Machine-learning estimates, not calculations

F-43m GaN(110) on Pn-3m SiC2N4(100) by surrogate r²SCAN+rVV10 → work of separation W_sep 1.2 J m⁻²
tetragonal In(101)/cubic GeTe(111) interface by surrogate r²SCAN+rVV10 (remark: this method failed a lab check: work of separation) → work of separation W_sep 0.68 J m⁻²